# Estimates from a network trained on simulations for known or invented materials (not simulated directly)

NiPdSb in #216, Pd–Sb antisite pair, charge: 0 by ML-DFT (r2SCAN) -> E_f (close antisite pair) 2.24 eV
niobium-germanium (Nb3Ge) in #223, Ge–Nb antisite pair, charge: 0 by ML-DFT (r2SCAN) -> E_f (close antisite pair) 0.62 eV
Cu2ZnSnSeS3 in P1, S and Se on each other's sites, charge: 0 by ML-r²SCAN+rVV10 -> E_f (close antisite pair) 0.06 eV
ordered YSn1.5Ge2.5 in #72, Ge–Sn antisite pair, charge: 0 by ML-DFT (r2SCAN) -> E_f (close antisite pair) -0.06 eV
Al3Sc2 in #63, Al–Sc antisite pair, charge: 0 by ML-DFT (r2SCAN) -> E_f (close antisite pair) 1.92 eV
rhodium triantimonide (RhSb3) in #142, Rh–Sb antisite pair, charge: 0 by ML-DFT (r2SCAN) -> E_f (close antisite pair) 3.96 eV
Nb3In in Pm-3n, Nb and In on each other's sites, charge: 0 by ML-DFT (r2SCAN) -> E_f (close antisite pair) 0.37 eV
RuTi3C in #123, C–Ru antisite pair, charge: 0 by ML-DFT (r2SCAN) -> E_f (close antisite pair) 4.74 eV
Au3AgLa4 in #6, Ag–Au antisite pair, charge: 0 by ML-DFT (r2SCAN) -> E_f (close antisite pair) -0.04 eV
HfGe in #62, Ge–Hf antisite pair, charge: 0 by ML-DFT (r2SCAN) -> E_f (close antisite pair) 4.94 eV
FMg3 in #62, Mg–F antisite pair, charge: 0 by ML-DFT (r2SCAN) -> E_f (close antisite pair) 1.84 eV
strontium selenide (SrSe) in #164, Sr–Se antisite pair, charge: 0 by ML-r²SCAN+rVV10 -> E_f (close antisite pair) 10.16 eV